Learned estimates of DFT results (not simulated directly)

In₀.₄₃₇₅Al₀.₄₃₇₅Ga₀.₁₂₅As/Al₀.₂₅Ga₀.₇₅As₀.₅₆₂₅Sb₀.₄₃₇₅ heterojunction, coherently strained to (001)-oriented GaAs by ML-HSE06 with spin–orbit coupling (remark: this method failed a lab check) -> conduction band offset ΔE_c (positive if lower in the first layer) 0.3 eV
cubic Zr₃Ge₃C (Fd3̄m) by ML-GGA-PBEsol -> electron-phonon resistivity at 300 K 90 μΩ·cm
AcCu2In (P21212), (111) surface by ML-r²SCAN -> E_surf 1.0 J/m^2
orthorhombic ZnTaGeN₃ (Pna2₁) by ML-r²SCAN -> electron band mass 0.8 m_e
Fm-3m TiN(100) on R-3m RbNdS2(10-14) by ML-r²SCAN+rVV10 with HSE06 band edges (remark: this method failed a lab check; 4f levels left out) -> n-type barrier height 0.4 eV
trigonal BaHf₂SmN₄ (P3̄m1) by ML-r²SCAN -> shear modulus G 116 GPa
Hf3Be2Cd11Si6O31 (P1) by ML-r²SCAN -> κ_L (avg., isotopically pure, 300 K, r2SCAN-BTE) 2.0 W/(m K)
rhombohedral FeWO₃ (R3c) by ML-r²SCAN -> formation enthalpy -1.7 eV/atom